The C<sub>As</sub> defect in CdSnAsP in I2<sub>1</sub>2<sub>1</sub>2<sub>1</sub>, orthorhombic was studied in ML-r²SCAN+rVV10 with HSE06 band edges (remark: further charges may be stable), where its acceptor ionization energy (0/-1) equals 0.02 eV.
N vacancy in BaMg3TiN4 in I41/a was studied in ML-DD-RSH-CAM (remark: further charges may be stable), where its acceptor ionization energy (0/-1) equals 3.35 eV.
Within ML-HSE06, the O<sub>i</sub> defect in strontium hafnium oxide Sr<sub>6</sub>HfO<sub>8</sub> in Fm-3m, cubic (remark: further charges may be stable) is found to have an acceptor ionization energy (0/-1) of 3.10 eV.
The Ni<sub>Cu</sub> defect in yttrium copper selenide YCuSe<sub>2</sub> in C2/m, monoclinic was studied in ML-HSE06 (remark: further charges may be stable), where its acceptor ionization energy (0/-1) equals 1.42 eV.
The S<sub>N</sub> defect in Al<sub>11</sub>O<sub>15</sub>N in P1, triclinic was studied in ML-r²SCAN with HSE06 band edges (remark: further charges may be stable), where its acceptor ionization energy (0/-1) equals 5.47 eV.
Within ML-HSE06, N on S's site in Ba2Y2In4Te2S9 in Cc (remark: further charges may be stable) is found to have an acceptor ionization energy (0/-1) of 0.45 eV.
The Nb<sub>Si</sub> defect in Be<sub>2</sub>Si<sub>2</sub>As<sub>3</sub>P in C2, monoclinic was studied in ML-HSE06 (remark: further charges may be stable), where its acceptor ionization energy (0/-1) equals 1.21 eV.
The N<sub>O</sub> defect in magnesium oxide (MgO) was studied in ML-HSE06 (remark: further charges may be stable), where its acceptor ionization energy (0/-1) equals 2.46 eV.
The Na<sub>Zn</sub> defect in sodium zinc tin sulfide Na<sub>2</sub>ZnSnS<sub>4</sub> in I-42m, tetragonal was studied in ML-HSE06 (remark: further charges may be stable), where its acceptor ionization energy (0/-1) equals 0.52 eV.
The Sb<sub>Ge</sub> defect in Ag<sub>2</sub>GeS<sub>3</sub> in Cmc2<sub>1</sub>, orthorhombic was studied in ML-r²SCAN with HSE06 band edges (remark: further charges may be stable), where its acceptor ionization energy (0/-1) equals 0.98 eV.
Within ML-r²SCAN with HSE06 band edges, the Va<sub>Ba</sub> defect in barium diselenide (BaSe<sub>2</sub>) in Pnnm, orthorhombic (remark: further charges may be stable) is found to have an acceptor ionization energy (0/-1) of 0.56 eV.
The Ge<sub>i</sub> defect in germanium disulfide (GeS<sub>2</sub>) in R-3m, rhombohedral was studied in ML-HSE06 (remark: further charges may be stable), where its acceptor ionization energy (0/-1) equals 1.69 eV.
Within ML-r²SCAN with HSE06 band edges, the Mg<sub>Al</sub> defect in aluminum molybdenum oxide Al<sub>2</sub>MoO<sub>6</sub> in P4<sub>2</sub>/mnm, tetragonal (remark: further charges may be stable) is found to have an acceptor ionization energy (0/-1) of 0.45 eV.
Within ML-r²SCAN with HSE06 band edges, the Cl<sub>O</sub> defect in magnesium orthogermanate (Mg<sub>2</sub>GeO<sub>4</sub>) in Imma, orthorhombic (remark: further charges may be stable) is found to have an acceptor ionization energy (0/-1) of 4.86 eV.
Within ML-r²SCAN with HSE06 band edges, C on P's site in LiGe2P3 in Cmc21 (remark: further charges may be stable) is found to have an acceptor ionization energy (0/-1) of 0.15 eV.
Within ML-DD-RSH-CAM, interstitial Se in AgGaSe2 in I-42d (remark: further charges may be stable) is found to have an acceptor ionization energy (0/-1) of 1.69 eV.
S on F's site in Na2Y2Ni3F14 in P21/m was studied in ML-HSE06 (remark: further charges may be stable), where its acceptor ionization energy (0/-1) equals 3.23 eV.
The C<sub>O</sub> defect in Cd<sub>2</sub>(CrO<sub>4</sub>)(OH)<sub>2</sub> in C2/c, monoclinic was studied in ML-HSE06 (remark: further charges may be stable), where its acceptor ionization energy (0/-1) equals 2.75 eV.
Within ML-r²SCAN with HSE06 band edges, H vacancy in K4AlH13F14 in P4/mnc (remark: further charges may be stable) is found to have an acceptor ionization energy (0/-1) of 3.77 eV.
The Ir<sub>Zn</sub> defect in beryllium zinc selenide BeZnSe<sub>2</sub> in P-4m2, tetragonal was studied in ML-HSE06 (remark: further charges may be stable), where its acceptor ionization energy (0/-1) equals 1.98 eV.
Within ML-r²SCAN+rVV10 with HSE06 band edges, the N<sub>S</sub> defect in platinum disulfide (PtS<sub>2</sub>) in P-3m1, trigonal (remark: further charges may be stable) is found to have an acceptor ionization energy (0/-1) of 0.86 eV.
Within ML-DD-RSH-CAM, the Li<sub>Ca</sub> defect in Ca<sub>7</sub>GeN<sub>6</sub> in P2<sub>1</sub>, monoclinic (remark: further charges may be stable) is found to have an acceptor ionization energy (0/-1) of 0.91 eV.
Within ML-HSE06, the Va<sub>H</sub> defect in LiCa<sub>2</sub>Si<sub>3</sub>O<sub>8</sub>(OH) in P-1, triclinic (remark: further charges may be stable) is found to have an acceptor ionization energy (0/-1) of 1.65 eV.
The Mg<sub>Ga</sub> defect in Ga<sub>8</sub>SbP<sub>7</sub> in F-43m, cubic was studied in ML-r²SCAN+rVV10 with HSE06 band edges (remark: further charges may be stable), where its acceptor ionization energy (0/-1) equals 0.05 eV.